Estimated by a model fitted to DFT

According to estimated r2SCAN+rVV10, the Nd2O3(0001)/CaWO4(112) interface has a work of interfacial separation of 1.18 J/m².
At the estimated r2SCAN+rVV10 level, the VNi3(112)/trigonal GeO2(10-10) interface (remark: this method failed a lab check: work of separation) shows a work of interfacial separation of 3.25 J/m².